Machine-learning estimates, not calculations

## monoclinic HfO2, defect pair of a barium dopant on a hafnium site and a hafnium-on-oxygen antisite
estimated HSE06 results
remark: shallow levels aren't counted
transition level above valence band (+5/+4): 0.54 eV